Surrogate-model predictions

At the ML-predicted r2SCAN+rVV10 level, a scandium antimonide (100) [Fm-3m]/molybdenum mononitride (10-10) [P63mc] junction shows a work of separation of 1.88 J/m².

At the ML-predicted r2SCAN+rVV10 level, a VIr3(110) [Pm-3m]/Sm2O2Se(01-11) [P-3m1] junction (remark: this method failed a lab check: work of separation) shows a work of separation of 1.97 J/m².

According to ML-predicted r2SCAN+rVV10, a PrCd(100) [Pm-3m]/Ir3Ge7(100) [Im-3m] junction has a work of separation of 3.03 J/m².

According to ML-predicted r2SCAN+rVV10, a bismuth telluride (0001) [R-3m]/zinc telluride (111)A [F-43m] junction has a work of separation of 0.33 J/m².

At the ML-predicted r2SCAN+rVV10 level, a ditantalum silicide (112) [I4/mcm]/chromium(110) [Im-3m] junction shows a work of separation of 3.85 J/m².

According to ML-predicted r2SCAN+rVV10, a Cr3C(010) [Pnma]/molybdenum(110) [Im-3m] junction has a work of separation of 5.91 J/m².

According to ML-predicted r2SCAN+rVV10, a niobium monoxide (100) [Pm-3m]/NdHg(100) [Pm-3m] junction has a work of separation of 2.72 J/m².

According to ML-predicted r2SCAN+rVV10, Pm-3m ZrRh3(111) on Pm-3m HoRh(111) has a work of separation of 3.61 J/m².

According to ML-predicted r2SCAN+rVV10, Tl(0001) on MoB(110) (α-MoB structure) (remark: this method has passed no lab check, and failed one on pairs that react) has a work of separation of 1.58 J/m².

At the ML-predicted r2SCAN+rVV10 level, Pm-3m TmIn3(111) on F-43m BP(111)B (remark: this method failed a lab check: work of separation) shows a work of separation of 2.13 J/m².

According to ML-predicted r2SCAN+rVV10, P6422 TaSi2(0001) on P41212 SiO2(101) (remark: this method failed a lab check: work of separation) has a work of separation of 2.48 J/m².

According to ML-predicted r2SCAN+rVV10, Fdd2 Au2O3(100) on Fm-3m K2O(111) has a work of separation of 1.58 J/m².

At the ML-predicted r2SCAN+rVV10 level, Fm-3m DyH2(111) on P63/mmc K3P(0001) (remark: this method failed a lab check: work of separation) shows a work of separation of 0.39 J/m².

At the ML-predicted r2SCAN+rVV10 level, a copper tantalum sulfide (110) [P-43m]/lithium sulfide (110) [Fm-3m] junction shows a work of separation of 0.78 J/m².

According to ML-predicted r2SCAN+rVV10, a tungsten disilicide (101) [I4/mmm]/SnSb2Te4(0001) [R-3m] junction (remark: this method failed a lab check: work of separation) has a work of separation of 0.67 J/m².

At the ML-predicted r2SCAN+rVV10 level, a pentatantalum trisilicide (211) [I4/mcm]/lithium selenide (111) [Fm-3m] junction (remark: this method failed a lab check: work of separation) shows a work of separation of 0.86 J/m².